Estimates, from a fitted model

Ni3O8Sb2 possesses an ML-estimated coefficient of linear thermal expansion of 10.4 ppm/K.